Properties predicted by machine learning for materials that may not exist.

Formula; Symmetry; Case; Theory; Remark; Result
SnV in contact with hafnium oxide; -; -; ML-DFT-r2SCAN; "a learned potential made the glass; this method failed a lab check"; effective metal work function 4.19 eV
Hg0.5Zn0.5S/InAs on Al0.4375Ga0.5625As(001); -; -; ML-HSE06 + spin-orbit coupling; this method failed a lab check; valence band offset of Hg0.5Zn0.5S with respect to InAs -1.27 eV
germanium/Ge0.84375Si0.15625, (001) orientation, at the in-plane lattice constant of GaAs; -; -; ML-HSE06 + spin-orbit coupling; this method failed a lab check; valence band offset of Ge with respect to Si0.15625Ge0.84375 0.12 eV
SrEu(OH)2I2(010) surface; Cm; -; ML-DFT-r2SCAN; -; E_vac − E_VBM 2.80 eV
Er2HgGe2; P4/mbm; -; ML-DFT-r2SCAN; -; bulk resistivity at room temperature 47 μΩ-cm
RhPd4(121) surface; I4/m; -; ML-DFT-r2SCAN; -; surface energy γ 1.63 J m⁻²
K6CdF8; Fm-3m; pair of K_F and F_K antisite defects, charge: 0; ML-DFT-r2SCAN; -; energy cost of swapping two nearby atoms 3.64 eV
YNi3Si(001) surface; P4mm; -; ML-DFT-r2SCAN; -; surface energy γ 1.84 J m⁻²
Sc4Mg11Si(10-1) surface; P2_1/m; -; ML-RPBE; -; ΔE_ads(OH) at the RPBE level -1.87 eV
HfMn(311) surface; Fd-3m; -; ML-DFT-PBEsol; -; surface energy γ 2.54 J m⁻²
NbVN; Cmmm; -; ML-DFT-r2SCAN; -; enthalpy of formation -1.02 eV/atom
C2H7N4O5PCa; P2_1/c; -; ML-r2SCAN+rVV10; -; valence-band hole effective mass 11.1 mₑ
Ba2Zn3F12; P-1; -; ML-r2SCAN+U; -; valence-band hole effective mass 5.5 mₑ
LiIn4P3S2; I-4m2; -; ML-r2SCAN+rVV10; -; G 23.6 GPa
Yb6Fe23(211) surface; Fm-3m; -; ML-DFT-r2SCAN; -; surface energy γ 1.77 J m⁻²
Al0.875Ga0.125P0.1875Sb0.8125/Mg0.1875Cd0.8125S, (110) orientation, at the in-plane lattice constant of GaAs; -; -; ML-HSE06 + spin-orbit coupling; this method failed a lab check; valence band offset of Al0.875Ga0.125P0.1875Sb0.8125 with respect to Cd0.8125Mg0.1875S 2.11 eV
amorphous S46Sb38Ge16; -; -; ML-r2SCAN+D3; a learned potential made the glass; formation energy -0.13 eV/atom
Y3Al2Fe3Ru4Pt9; P-4m2; -; ML-DFT-r2SCAN; -; plasma energy 2.62 eV
film of ScRh on gallium antimonide (001); -; -; ML-DFT-r2SCAN; -; energy per unit interface area 0.51 J m⁻²
amorphous B2O3-TiO2-Bi2O3 (45.4 mol% B2O3 and 8.5 mol% Bi2O3, balance TiO2); -; -; ML-DFT-r2SCAN; a learned potential made the glass; static dielectric constant 11.2
MgMn2ZnGa8S16; Pmc2_1; at 300 K; ML-r2SCAN+rVV10; -; kL (no isotope scattering) 6.8 W m⁻¹ K⁻¹
C7H20Br3ZrN4O5; Pc; -; ML-r2SCAN+rVV10; -; estimated band gap 2.94 eV
LiBe5NOF12; C2; -; ML-DFT-HSE06; -; estimated band gap 4.53 eV
stack of two InAs2Se4Cl monolayers; -; -; ML-r2SCAN+rVV10; this method failed a lab check; ideal work of separation 0.291 J m⁻²
BaZn2Ga; Amm2; -; ML-DFT-r2SCAN; -; plasma energy 3.63 eV
Rb2NiBi2Se3S5; Cmce; -; ML-r2SCAN+rVV10; without LO-TO splitting; ω_max(Γ) 392 1/cm
film of lutetium on diamond(110); -; -; ML-DFT-r2SCAN; -; energy per unit interface area 2.49 J m⁻²
GaSb0.0625P0.9375/Al0.6875In0.3125As, (001) orientation, at the in-plane lattice constant of Al0.125Ga0.875P; -; -; ML-HSE06 + spin-orbit coupling; this method failed a lab check; valence band offset of GaP0.9375Sb0.0625 with respect to In0.3125Al0.6875As -0.20 eV
Ti5MnRhWAu6; P1; -; ML-DFT-r2SCAN; -; plasma energy 2.61 eV
Ba2InTeS5; Cmc21; (010) surface; ML-RPBE; -; RPBE adsorption energy of O 0.92 eV
amorphous Si67B20La13 oxynitride with 93% N; -; -; ML-r2SCAN with HSE06's shift; "a learned potential made the glass; this method failed a lab check"; estimated band gap energy by the Tauc method 4.18 eV
Ag2As3P3O16; Pnnm; -; ML-r2SCAN+rVV10; -; bulk modulus 90 GPa